These calculated values have been blurred a little, so none is exact

At the approximate HSE06 level, Mn replacing a Ga atom paired with P on the N site in hexagonal GaN shows a transition level above valence band (+2/+1) of 0.31 eV.